# Neural-network predictions (not simulated directly)

Formula & Space group & Method & Hole mass [m_0] \\
\hline
monoclinic CsNa$_5$F$_6$ & C2/m & ML-r2SCAN & 7.1 \\
NaTl2In3F12 & R-3m & ML-r2SCAN & 12.3 \\
Bi6HfO8(PO4)2 & C2 & ML-r2SCAN & 4.5 \\
trigonal CsRbMg$_2$AsP & P3m1 & ML-r²SCAN+rVV10 & 0.95 \\
monoclinic BaSnGeS$_4$ & P2$_1$/m & ML-r²SCAN+rVV10 & 1.10 \\
orthorhombic NiTi$_{11}$O$_{24}$ & C222 & ML-r²SCAN+U & 4.3 \\
monoclinic SrLaFeTaO$_6$ & Pc & ML-r²SCAN+U & 15.8 \\
monoclinic Cs$_3$K$_9$Re$_4$O$_{20}$ & P2$_1$ & ML-r2SCAN & 43 \\